Neural-network predictions for real and hypothetical materials (not simulated directly).

When V6WCr3 [P4/mmm] is calculated with ML-DFT-r2SCAN, the volume is 13.1 Å³/atom.

We ran ML-DFT-r2SCAN on Al3Cu18Ni3Ir4 [I4] and found that its volume is 12.1 Å³/atom.